AlAs–In0.375Al0.5625Ga0.0625As heterointerface on a (001) GaAs substrate; ML-HSE06 + spin-orbit coupling (remark: this method failed a lab check); conduction band lineup (second layer measured from the first layer): 0.09 eV
Zn0.9375Mg0.0625S0.5625Se0.4375–GaAs heterointerface on a (001) GaAs substrate; ML-HSE06 + spin-orbit coupling (remark: this method failed a lab check); conduction band lineup (second layer measured from the first layer): -0.17 eV